Surrogate-model predictions

Task: estimate the surrogate HSE06 result for substitutional Ba on the Hf site and the F_O substitutional defect side by side in HfO2 (space group Pca21).
Answer: binding energy of the pair in charge state +1 0.62 eV

Q: What does ML-predicted HSE06 give for a complex of Mg substituting for C and Zn at a C site in 4H-SiC (space group P63mc) (remark: shallow levels aren't counted)?
A: The -1/-2 charge-state transition energy above the VBM is 2.08 eV.

Q: What does ML-predicted HSE06 give for P substituting for Zr paired with Si replacing a Zr atom in baddeleyite (ZrO2) (remark: shallow levels aren't counted)?
A: The transition level above valence band (+1/-1) is 4.16 eV.

Task: estimate the ML-predicted HSE06 result for Zn on the Al sublattice immediately neighbouring substitutional B on the Al site in alpha-Al2O3 (remark: shallow levels aren't counted).
Answer: thermodynamic +2/+1 level above the valence band 0.27 eV